Approximate values from a learned model (not calculations):

With ML-r²SCAN, we obtain for CuBi15O24 in R-3 a modulus of rigidity of 25 GPa. Calculations on a PdSn/AlGaSb2(001) Schottky junction with ML-r2SCAN with HSE06 band edges (remark: this method failed a lab check) yield a ΦBn of 0.5 eV. Calculations on Ga2GeSiS6 in Cc with ML-HSE06 yield an estimated band gap of 3.1 eV. With ML-r²SCAN, we obtain for an Y3Pt gate electrode on a-Al2O3, with 4.5 interfacial O atoms per nm² (remark: a learned potential made the glass; this method failed a lab check) a Φm,eff of 3.3 eV. With ML-r²SCAN, we obtain for Mg2NiSbO6 in Cm an enthalpy of formation of -2.0 eV atom⁻¹. With ML-r²SCAN, we obtain for BaLaZn31Fe31 in Fm-3m an enthalpy of formation of 0.0 eV atom⁻¹. With ML-HSE06, we obtain for the (100) surface of Cd3FeAsP13 in P21/c (from the bulk band edges) a VBM depth below vacuum of 5.2 eV. With ML-r2SCAN+rVV10, we obtain for P63/mmc PtSb(10-11) on Pnma SrZnO2(100) (remark: this method failed a lab check) an ideal work of separation of 1.2 J/m^2. With ML-r2SCAN+rVV10, we obtain for Y4Te3 in P-1 a modulus of rigidity of 30 GPa. Calculations on monolayer WS2 on ZrSiS with ML-r2SCAN+rVV10 with HSE06 band edges (remark: this method failed a lab check) yield a ΦBn of 1.1 eV. Calculations on a K2S(111) [Fm-3m]/MgWO4(010) [P2/c] junction, fit 2 with ML-r2SCAN+rVV10 with HSE06 band edges yield a VBO (film relative to the substrate) of 3.0 eV. With ML-r²SCAN, we obtain for Sr3Ru2Pd in P21/c a plasma energy ħω_p of 1.9 eV.